Surrogate-model predictions

With ML-estimated r²SCAN+rVV10, we obtain for a Ti₆O(0001)/hexagonal Co(101̄1) stack a work of separation of 5.21 J m-2.